Estimated by a model fitted to DFT

Task: estimate the ML-predicted HSE06 result for a nearest-neighbor pair of a N_i interstitial and an extra, interstitial H atom in β-Ga2O3 (space group C2/m).
Answer: binding energy of the pair in charge state +2 0 eV

Q: What does ML-estimated HSE06 give for a complex of As at an O site and W substituting for Hf in monoclinic HfO2 (space group P21/c)?
A: The binding energy of the neutral pair is 2.29 eV.

Q: What does estimated HSE06 give for a complex of substitutional In on the Ge sublattice and a Be atom at an interstitial site in germanium?
A: The association energy for In_Ge(-1) + Be_i(+2) → In_Ge–Be_i(+1) is 0.86 eV.

Task: estimate the ML-predicted hybrid DFT (HSE06) result for Si on Zr's site next to interstitial vanadium (V, which isn't a vacancy) in monoclinic ZrO2 (space group P21/c).
Answer: Eb for Si_Zr^× + vanadium_i^••• → (Si_Zr–vanadium_i)^••• (energy released on pairing) 1.35 eV

Task: estimate the ML-predicted HSE06 result for the first-neighbour pair formed by Ag occupying one C site and Li on the C sublattice in 3C-SiC.
Answer: charge-conserving binding energy for Ag_C(0) + Li_C(0) → Ag_C–Li_C(0) 2.65 eV

Q: What does estimated HSE06 give for Li in place of one Zn atom paired with an extra, interstitial Na atom in cubic ZnSe?
A: The pair binding energy for a Fermi level at mid-gap is 0.58 eV.

Task: estimate the ML-HSE06 result for Al on In's site next to W on In's site in zinc-blende InP (space group F-43m).
Answer: pair binding energy for a Fermi level at mid-gap -0.04 eV

Task: estimate the ML-HSE06 result for P occupying one O site immediately neighbouring Ge occupying one Ti site in anatase (TiO2) (remark: shallow levels aren't counted).
Answer: (+3/-1) level measured from the valence band maximum 2.68 eV

Task: estimate the surrogate HSE06 result for the S_N-V_N pair in hexagonal GaN (remark: shallow levels aren't counted).
Answer: energy of the +2/+1 transition above the valence band top 2.43 eV

Q: What does ML-estimated HSE06 give for Te in place of one S atom paired with a V_S vacancy in bulk 2H-WS2?
A: The stabilization energy of the pair in Te_S(0) + v_S(-1) → Te_S–v_S(-1) is 0.32 eV.

Q: What does ML-predicted HSE06 give for Sn on Al's site next to interstitial Cu in α-Al2O3 (remark: shallow levels aren't counted)?
A: The position of the +3/+2 level above the VBM is 2.14 eV.

Task: estimate the ML-HSE06 result for the Ga vacancy beside Na in place of one Ga atom in ZB GaAs.
Answer: binding energy for all-neutral constituents 1.34 eV

Q: What does estimated r2SCAN give for interstitial Co diffusion in CaF2 (space group Fm-3m) (fluorite-type, charge 0)?
A: The activation energy for migration is 0.75 eV.

Q: What does estimated HSE06 give for the Li_Mg substitutional defect in the first coordination shell of a single Te atom replacing O in rock-salt MgO (remark: shallow levels aren't counted)?
A: The position of the +3/+2 level above the VBM is 0.98 eV.

Q: What does ML-estimated HSE06 give for a single Ti atom replacing W immediately neighbouring the F_i defect in 2H-WSe2?
A: The energy lowering upon pairing, Ti_W(-1) + F_i(-1) → Ti_W–F_i(-2) is -0.17 eV.

Q: What does ML-HSE06 give for Mn on Hf's site next to W on Zr's site in HfZrO4 (space group Pc) (an ordered alloy)?
A: The binding energy (positive if they attract) (between neutral defects) is 2.88 eV.